However they are worded, all statements below give machine-learned estimates of the named method's results, not calculations or measurements. Some random noise has been added.

For reference, the ML-estimated r2SCAN work of adhesion (energy per area to part the interface into relaxed surfaces, leaving the impurity where the energy is lower) for an overlayer of Mo(110) on TiO2-ended cubic perovskite-type SrTiO3(001) with 0.44 ML of C at the buried interface (remark: not checked against measurements) is 0.7 J/m2.
The predicted binding energy (neutral pair relative to its separate neutral parts, positive if bound) for the nearest-neighbour pair of a single C atom replacing S and an extra S atom between lattice sites in bulk 2H-WS2, using ML-estimated HSE06, is 3.06 eV.
In the case of an interface between Gd3Si5 and SiGe(001) containing the In-on-Si substitution (remark: an idealized interface), the dopant segregation energy (best interface site relative to the semiconductor interior, negative if the interface is preferred) from ML-estimated r2SCAN is -1.08 eV.
For an interstitial F atom sitting between the EuSi2 film and the Si(110) surface (remark: an idealized interface), we find the ML-estimated r2SCAN interfacial segregation energy (energy at the preferred interface site, taking the semiconductor interior as zero) to be -3.23 eV.
Density functional theory with ML-estimated HSE06 puts the defect-pair binding energy (all species neutral, positive for attraction) for substitutional Cl immediately neighbouring a vacant lattice site in Ge (Fd-3m) at about 2.1 eV.
We report the ML-estimated HSE06 binding energy (separated minus paired, all defects neutral) for an extra vanadium atom between lattice sites and one Pd atom in place of a host C atom side by side in diamond as 4.8 eV.
Our ML-estimated r2SCAN estimate of the segregation energy for substitutional N at the plane of contact between RhGe and Ge(001) (remark: an idealized interface) is about -0.8 eV.
The short answer is that the ML-estimated r2SCAN segregation energy per atom (most stable interface position minus a position inside the semiconductor) for substitutional P at the boundary between SiGe(110) and a film of Ni (remark: an idealized interface) is -0.95 eV.
For a complex of substitutional Ag on the Ge site and an extra Pd atom between lattice sites at nearest-neighbour separation in germanium, we find the ML-estimated HSE06 pair dissociation energy (energy needed to split the neutral pair into isolated neutral defects) to be about 1.2 eV.
This section concerns one P atom in place of a host Y atom as a nearest neighbour of a single Ru interstitial in bixbyite Y2O3, whose defect-pair binding energy (all species neutral, positive for attraction) in ML-estimated HSE06 is about 3.2 eV.
Estimated relaxed work of separation (impurity left on the energetically preferred surface) for Rh(111) on FeSi-type CoSi(001) with 0.33 ML of Al between them (remark: not checked against measurements) (ML-estimated r2SCAN): 2.89 J/m2.
We report the ML-estimated HSE06 neutral-pair binding energy (positive when the pair is more stable than its separate neutral parts) for substitutional Hf on the Si site as a nearest neighbour of In on the Si sublattice in SiGe as 0.14 eV.
ML-estimated HSE06 | the Re_Ge substitutional defect immediately neighbouring an interstitial Zr atom in germanium (remark: all defects neutral) | pairwise binding energy | about 2.2 eV
For reference, the ML-estimated r2SCAN relaxed separation energy per unit area for the Cu(111)/RhSi(001) (FeSi structure) stack with N at 8.0 atoms per nm² between the layers (remark: not checked against measurements) is about 1.14 J/m².
